Within ML-r²SCAN+rVV10 with HSE06 band edges, the Nb$_2$O$_5$(111)–Ag(111) interface is found to have an electron barrier of 0.53 eV.